Q: What does ML-r²SCAN with HSE06 band edges give for Y5Sn3 on GaN(10-10) (remark: this method failed a lab check)?
A: The electron barrier is 0.9 eV.

Task: estimate the ML-r²SCAN+rVV10 result for orthorhombic Ta₆W₅Ni (Immm).
Answer: shear modulus 98 GPa

Task: estimate the ML-r²SCAN+rVV10 result for bilayer TlSiTe3 (remark: this method failed a lab check).
Answer: work of separation 0.31 J/m²

Task: estimate the ML-r²SCAN result for tetragonal Fe₈NiRh₃ (P4/mmm).
Answer: formation energy -0.2 eV/atom

Task: estimate the ML-r²SCAN+rVV10 result for PtTe₂ monolayer on a Sn (101) electrode.
Answer: unrelaxed work of separation 0.5 J/m²

Q: What does ML-r²SCAN give for orthorhombic CeYMgGa₃ (Imm2)?
A: The plasma frequency is 2.6 eV.

Q: What does ML-HSE06 with spin–orbit coupling give for a Si₁₋ₓGeₓ (x = 0.84375)/ZnₓCd₁₋ₓSe (x = 0.0625) heterostructure, (110) orientation, at the in-plane lattice constant of GaAs (remark: this method failed a lab check)?
A: The hole barrier from the first layer into the second is 1.0 eV.

Q: What does ML-r²SCAN+rVV10 with HSE06 band edges give for a Ni₂Si (100) (Pnma) contact on KBr (100) (Fm3̄m) (remark: this method failed a lab check)?
A: The electron barrier is 2.0 eV.

Task: estimate the ML-r²SCAN result for amorphous Zr84N16 (remark: a learned potential made the glass; the modulus is about 15% above a fully relaxed glass's).
Answer: Young's modulus 95 GPa

Q: What does ML-r²SCAN+rVV10 give for monolayer WSe2 on Ag(100)?
A: The unrelaxed work of separation is 0.7 J/m².

Q: What does ML-r²SCAN give for Zr3Nb on amorphous SiO2 (remark: a learned potential made the glass)?
A: The unrelaxed work of separation is 3.1 J/m².

Task: estimate the ML-r²SCAN result for CaRh3 (P63/mmc).
Answer: estimated band gap 0.0 eV